{"compound": "La2Y3SnRu4", "space_group": "C2/m", "method": "ML-r²SCAN", "interband ε2 (0.75 eV)": 41.4}
{"compound": "LiCa2P3 (lithium calcium phosphide)", "space_group": "P42/mnm, no. 136", "method": "ML-r²SCAN", "elastic constant (C33) [GPa]": 103}
{"compound": "AgInMgSe2S", "space_group": "Cc, no. 9", "method": "ML-r2SCAN shifted to the HSE06 gap", "onset of direct absorption at 1 per μm [eV]": 1.85}
{"compound": "Mg3RhGa3Si2", "space_group": "P-62m", "method": "ML-r²SCAN", "reflectance (633 nm) [%]": 54.7}
{"compound": "CaYAl3O7 (calcium yttrium aluminum oxide)", "space_group": "P21, no. 4", "method": "ML-r²SCAN", "electron mass (along c) [m_e]": 0.50}
{"compound": "Sn14Nb10Sc6P3Se33", "space_group": "Pm, no. 6", "method": "ML-r²SCAN", "resistivity times mean free path along best axis [×10⁻¹⁶ Ω m²]": 38.1}
{"compound": "Ti3H12Ag2Br2N6S3", "space_group": "P2/c, no. 13", "method": "ML-r2SCAN+SOC", "conduction spin splitting coefficient α [eV Å]": 0.0000}
{"compound": "intermetallic Pd4In3Al", "space_group": "R3, no. 146", "method": "ML-r²SCAN", "Debye temperature [K]": 274}
{"compound": "In3AlP4 (indium aluminum phosphide)", "space_group": "P-43m, no. 215", "system": "at 300 K", "method": "ML-r²SCAN", "frequency below which heat is carried (90%) [cm-1]": 94}
{"compound": "amorphous 89.5TiO2·8.3Nb2O5·2.2Ta2O5", "method": "ML-r2SCAN+rVV10", "remark": "a learned potential made the glass", "mean coordination of the cations": 5.67}
{"compound": "Cr6Ge24H5N19O5", "space_group": "P1", "method": "ML-r2SCAN+SOC", "valence spin splitting coefficient α [eV Å]": 0.0781}
{"compound": "CaTiRuO6 (calcium titanium ruthenium oxide)", "space_group": "P-3, no. 147", "system": "at 300 K", "method": "ML-r²SCAN", "four phonon percent of heat carrying phonons scattering": 7.5}
{"compound": "CuScOSe", "space_group": "P4/nmm", "method": "ML-HSE06", "reflectance below the gap": 0.216}
{"compound": "a-Al0.75La0.25O0.797N0.468", "method": "ML-r2SCAN+rVV10", "remark": "a learned potential made the glass", "mean bond length [Å]": 2.083}
{"compound": "Zr2MoTe2 (zirconium molybdenum telluride)", "space_group": "I4/mmm, no. 139", "method": "ML-r²SCAN", "elastic constant (C12) [GPa]": 69}
{"compound": "Eu2F3I", "space_group": "P-3m1, no. 164", "method": "ML-r2SCAN+rVV10", "lead of parallel spins over the best other order [meV per magnetic atom]": 3}